A fitted model's guesses for known or invented materials (not calculations)

When trigonal YScAg<sub>2</sub>Sn<sub>2</sub> (space group P3m1) is calculated with ML-r²SCAN, the spectral position of the reflectivity minimum is 429 nm.